Estimates from a network trained on simulations for materials that may not exist (not simulated directly).

Within ML-r²SCAN, a single tin impurity atom in ω-Hf is found to have a dissolution energy from the elemental solute of -0.74 eV.

AcCl$_{3}$(10$\bar{1}$0)/BaSi$_{2}$O$_{5}$(100) was studied in ML-r2SCAN+rVV10 (remark: this method failed a lab check), where its separation work equals 0.31 J m-2.

Within ML-r2SCAN+rVV10 with HSE06 band edges, rhombohedral MoS$_{2}$(0001) with a B(10$\bar{1}$1) overlayer is found to have a valence band step from the substrate to the film of 0.31 eV.

Within ML-r2SCAN+rVV10, the (1 1 2) surface of monoclinic Y$_{4}$Se$_{5}$S in C2/m (from the bulk band edges) is found to have an E$_{vac}$ − E$_{VBM}$ of 5.46 eV.

Within ML-r²SCAN, Si$_{0.85}$Y$_{0.07}$Al$_{0.04}$Sr$_{0.04}$O$_{1.905}$ glass (remark: a learned potential made the glass) is found to have a per-atom formation energy of -3.00 eV/atom.

Within ML-r2SCAN+rVV10, monoclinic YTiTaO$_{6}$ in Cm is found to have an estimated E$_{g}$ of 3.75 eV.

an amorphous SiO$_{2}$–HfO$_{2}$ dielectric stack incorporating a layer of Ti–C–O with cation fractions of 75% Ti and 25% C was studied in ML-r²SCAN (remark: a learned potential made the glass; this method failed a lab check; the HfO2 is largely crystalline), where its ΔV$_{th}$ equals -0.165 V.

Within ML-RPBE, the (010) surface of ZrTi5C3 in C2/m is found to have a ΔE_H (RPBE) of -1.06 eV.

Within ML-r²SCAN, orthorhombic TaO(PO$_{4}$) in Pna2$_{1}$ is found to have a hole effective mass of 3.8 mₑ.

tetragonal La$_{3}$Pd$_{2}$Sc$_{2}$N$_{3}$ in I4$_{1}$md was studied in ML-r²SCAN, where its Drude plasma energy ħΩ_p equals 2.72 eV.

The (1 1 0) surface of cubic GdTl$_{3}$O$_{4}$ in Pm$\bar{3}$n was studied in ML-r²SCAN, where its r²SCAN ΔE$_{ads}$(S) equals 0.14 eV.

Within ML-r2SCAN+rVV10, monoclinic DySc$_{2}$Si$_{3}$Te$_{9}$ in C2/c (at a temperature of 300 K) is found to have a phonon thermal conductivity of the isotopically pure crystal of 1.65 W/(m K).

Within ML-r²SCAN, GaAlP2 in I-42d (at 300 K) is found to have a phonon thermal conductivity of the isotopically pure crystal of 48 W/(m K).

The (1 1 $\bar{2}$) surface of triclinic Pd$_{13}$Si$_{2}$ in P$\bar{1}$ was studied in an ML model of the study of adsorption in HSE06 (starting from r2SCAN+rVV10's structures), where its E$_{ads}$ of CO (HSE06) equals -1.88 eV.

Within ML-r2SCAN with HSE06's shift, amorphous Sb38As28S34 (remark: a learned potential made the glass; this method failed a lab check) is found to have an estimated Tauc band gap of 0.83 eV.

the β-Al$_{1.5}$In$_{0.5}$O$_{3}$/β-Al$_{0.75}$Ga$_{1.25}$O$_{3}$ heterojunction grown on β-Al$_{0.5}$In$_{0.25}$Ga$_{1.25}$O$_{3}$(001) was studied in an ML model of a dielectric-dependent hybrid+SOC (remark: this method failed a lab check), where its conduction band step from the first layer to the second layer equals -0.22 eV.

Within ML-r2SCAN+rVV10 with HSE06 band edges, HfSe$_{2}$ monolayer contacted by Zr(0001) (remark: this method failed a lab check) is found to have an electron barrier height of 0.23 eV.

Within ML-r²SCAN, cubic CuZn$_{3}$S$_{4}$ in P$\bar{4}$3m is found to have a shear modulus G of 26.3 GPa.

triclinic RaSb$_{2}$F$_{12}$ in P$\bar{1}$ was studied in ML-r2SCAN+rVV10, where its static dielectric constant κ equals 5.60.

Within ML-r²SCAN, rhombohedral Y$_{2}$Al$_{12}$Ga in R3 is found to have an E$_{form}$ of -0.17 eV/atom.

Within ML-HSE06+SOC, Hg0.6875Cd0.3125Te/Cd0.75Mg0.25Te on CdTe(110) (remark: this method failed a lab check) is found to have a valence band step from the second layer to the first layer of 0.50 eV.

In0.25Al0.375Ga0.375As/GaAs on InP(001) was studied in ML-HSE06+SOC (remark: this method failed a lab check), where its conduction band step from the first layer to the second layer equals -0.21 eV.

Within ML-HSE06, trigonal Ti$_{16}$TeSe$_{7}$S$_{8}$O$_{16}$ in P3m1 is found to have an estimated E$_{g}$ of 0.26 eV.

the MgSe/GaSb heterojunction grown on In$_{0.25}$Ga$_{0.75}$Sb(001) was studied in ML-HSE06+SOC (remark: this method failed a lab check), where its conduction band step from the first layer to the second layer equals -0.37 eV.